Estimates, from a fitted model

Columns: ML-estimated melting temperature [K]; ML-estimated Debye temperature [kelvins]; ML-estimated room-temperature thermal conductivity [W/(cm K)]; ML-estimated rigidity modulus [GPa]
CaIr intermetallic [Cmcm] is 1570, 223, 0.323, 36.6
lithium lead sulfide Li$_{8}$PbS$_{6}$ is 1148, 346, 0.0176, 23.1
FeI$_{7}$Se [Pc] is 448, 105, 0.0075, 5.5
Co0.78Ni2.22Ge2S2 is 1047, 356, 0.075, 53
Br$_{2}$Cl$_{5}$CoP is 387, 150, 0.0112, 6.1
CsAg intermetallic is 576, 94.6, 0.0164, 4.52
K5PrMoP2S12 is 995, 208, 0.0079, 10.0
Li2GeS3 is 1013, 335, 0.0423, 17.1
CoC is 1585, 633, 0.146, 122
silver aluminum chloride AgAlCl$_{4}$ is 470, 151, 0.00472, 5.4
lead platinum selenide Pb$_{2}$Pt$_{3}$Se$_{2}$ is 1080, 155, 0.0408, 24.0
vanadium magnesium selenide V$_{2}$Mg$_{4}$Se$_{9}$ is 1142, 224, 0.0128, 17.0
InCoSn intermetallic [P-62m] is 1052, 296, 0.161, 52
GdY2IO4 is 2258, 311, 0.0249, 37.6
potassium neodymium magnesium chloride K$_{4}$NdMgCl$_{9}$ is 909, 226, 0.0074, 10.8
AsCl5 is 248, 149, 0.0133, 4.42